Within ML-r²SCAN, ordered W0.25Mo0.75Re (111) [#6] is found to have a work function of 4.57 eV.
a-La0.7Si0.3O1.65 was studied in ML-r²SCAN with HSE06's shift (remark: a learned potential made the glass; this method failed a lab check), where its predicted Tauc gap equals 5.60 eV.
Cmcm HfTe5(010) on R3m GeTe(11-20) was studied in ML-r²SCAN+rVV10 with HSE06 band edges (remark: this method failed a lab check), where its electron barrier equals 0.57 eV.
Within ML-r²SCAN, from the Fermi surface, SrYMg30O32 [#123] is found to have a mean plasma frequency of 2.20 eV.
Within ML-HSE06, Rb2KZn2F7 (111) [#139] (from the bulk band edges) is found to have an ionization potential of 7.13 eV.
Pr3Cu2AgSe6 [#4] was studied in ML-r²SCAN (remark: without LO-TO splitting), where its highest zone-center phonon frequency equals 210 cm⁻¹.
Within ML-r²SCAN, Ta7Al2N7O6 [#115] is found to have a plasma frequency of 3.30 eV.
amorphous P37Ge6S57 was studied in ML-r²SCAN+rVV10 (remark: a learned potential made the glass), where its Young's modulus equals 14.4 GPa.